MoO3 (P6), temperature: 300 / ML-r2SCAN meta-GGA / mean lattice thermal conductivity with one isotope of each element at 300 K by the Boltzmann equation in r2SCAN: 6.2 W/(m K)